a-Sb₅₁Ge₁₂Te₃₇ | ML-r2SCAN+rVV10 (remark: a learned potential made the glass) | ρ: 5.93 g/cc
amorphous 59.9TeO₂-13La₂O₃-27.1MgO (mol%) | ML-r2SCAN+rVV10 (remark: a learned potential made the glass) | ρ: 5.33 g/cc
amorphous 66.7Al₂O₃-33.3SrO (mol%) | ML-r2SCAN+rVV10 (remark: a learned potential made the glass) | ρ: 3.36 g/cc
amorphous Ge48As30S17Te5 | ML-r2SCAN+rVV10 (remark: a learned potential made the glass) | ρ: 4.69 g/cc
amorphous Hf63Zr16Y11Si10 oxynitride with 35% N | ML-r2SCAN+rVV10 (remark: a learned potential made the glass) | ρ: 8.06 g/cc
a-Si₃₁Te₅₀Se₁₉ | ML-r2SCAN+rVV10 (remark: a learned potential made the glass) | ρ: 4.13 g/cc
amorphous Si93Ca7 oxynitride with 43% N | ML-r2SCAN+rVV10 (remark: a learned potential made the glass) | ρ: 2.68 g/cc
amorphous 38.9HfO₂-14.3Nb₂O₅-24BaO-22.9ZrO₂ (mol%) | ML-r2SCAN+rVV10 (remark: a learned potential made the glass) | ρ: 6.33 g/cc
a-Hf₀.₆₃La₀.₃₃Al₀.₀₄O₀.₉₈₄N₀.₅₅₄ | ML-r2SCAN+rVV10 (remark: a learned potential made the glass) | ρ: 8.25 g/cc
a-Ni₅₉B₄₁ | ML-r²SCAN (remark: a learned potential made the glass) | ρ: 7.56 g/cc
amorphous 73.4HfO₂-10.1Al₂O₃-10.8Sc₂O₃-5.7Ta₂O₅ (mol%) | ML-r2SCAN+rVV10 (remark: a learned potential made the glass) | ρ: 7.77 g/cc
a-Fe₅₂Si₂₄B₂₄ | ML-r²SCAN (remark: a learned potential made the glass) | ρ: 6.25 g/cc